ML-DFT (r2SCAN) predicts that Se8Ti13 [C2/m, No. 12] has a Debye sound velocity vD of 3.35 km/s.
ML-r²SCAN+rVV10 predicts that NaSn3BiTe5 [R3m] has a c-axis electron effective mass of 0.58 m_e.
ML-r²SCAN+rVV10 predicts that BaCr3Rb3S12Sr2 [I-4m2, No. 119] has a reflectivity at 450 nm of 21.6 %.
ML-r²SCAN+rVV10 gives Fr9Ge4Bi10Te6 [P2/m] an interband imaginary permittivity ε″ at 0.5 eV of 1.88.
ML-DFT (r2SCAN) gives Rb2Mg3S4 [Ibam] a bandgap (r2SCAN, SOC not included) of 3.92 eV.
ML-DFT (r2SCAN) gives AuBBa6 [R-3, No. 148] a lightness in the CIE L*a*b* color space of 77.5.
ML-r²SCAN+rVV10 predicts that OSSn [P41212, No. 92] has a c-axis hole effective mass of 1.66 m_e.
ML-r²SCAN+SOC predicts that B23C18N23 [Cm, No. 8] has a valence-band spin splitting of 0.00 meV.